Learned estimates of DFT results for real and hypothetical materials (not first-principles results)

At the ML-r2SCAN level, Hg3In3S [P21/m] shows a phonon-limited resistivity at 300 K of 52 μΩ cm.

At the ML-r2SCAN level, the (112) surface of TaNb2InNiSbS6 [P4/mmm] shows an adsorption energy of O by r2SCAN of -0.69 eV.

At the ML model of a learned potential level, amorphous As61Te26Se13 shows a density of 4.91 g/cm³.

According to ML-r2SCAN, Ag2ZnSiTe3Se [Cm] has a mean lattice thermal conductivity with one isotope of each element at 300 K by the Boltzmann equation in r2SCAN of 0.89 W/(m K).

According to ML-r2SCAN, a film of crystalline Be3La on a-Al2O3 (remark: a learned potential made the glass) has a unrelaxed work of separation of 2.90 J/m².

At the ML-r2SCAN level, PtAuGa4 [P4/mmm] shows a bulk modulus of 110 GPa.

At the ML-HSE06 level, P on Se's site in Ba2B4Se13 [P21/c] (remark: further charges may be stable) shows a transition level above valence band (0/-1) of 0.80 eV.

At the ML-r2SCAN level, Ta2V4Si3Ir3 [Ama2] shows a shear modulus of 130 GPa.

At the ML-r2SCAN+rVV10 level, the monolayer WSSe (Se side down)/Ti3C2Cl2 interface shows a unrelaxed work of separation of 0.29 J/m².

At the ML-r2SCAN level, a (110) slab of YFe2Bi [Fm-3m] shows a work function of 3.43 eV.

At the ML-HSE06 with spin–orbit coupling level, the junction between Al0.9375Ga0.0625N and In0.25Al0.625Ga0.125N, (0001) orientation, at the in-plane lattice constant of GaN (remark: this method failed a lab check) shows a hole barrier from the first layer into the second of -0.38 eV.

According to ML-r2SCAN+rVV10, Rb2BePo2 [Ibam] has a mean electron mass of 0.223 m_e.